ML-r²SCAN+rVV10 predicts that Pa-3 CuS2(110) on Fm-3m HfB12(111) (remark: this method failed a lab check) has a work of separation of 2.31 J/m².
ML-r²SCAN+rVV10 gives K₂HgO₂ (001) covered by Mg₂NF (001) (remark: this method failed a lab check) a work of separation of 0.50 J/m².
ML-r²SCAN+rVV10 predicts that Ba₃As₁₄ (010) covered by cubic CdSe (100) (remark: this method failed a lab check) has a work of separation of 0.54 J/m².
ML-r²SCAN+rVV10 predicts that SrWO₄ (001) covered by monoclinic Al₂O₃ (100) (remark: this method failed a lab check) has a work of separation of 0.90 J/m².
ML-r²SCAN+rVV10 predicts that CeO₂ (111) covered by RbTmS₂ (0001) (remark: this method failed a lab check) has a work of separation of 0.37 J/m².
ML-r²SCAN+rVV10 predicts that Si₂N₂O (110) covered by PtGe (001) (remark: this method failed a lab check) has a work of separation of 1.61 J/m².
ML-r²SCAN+rVV10 gives Y₂SiO₅ (101̄) covered by Sc₃InN (110) (remark: this method failed a lab check) a work of separation of 1.55 J/m².
ML-r²SCAN+rVV10 predicts that ScF₃ (100) covered by Ti₂AlN (0001) (remark: this method failed a lab check) has a work of separation of 1.44 J/m².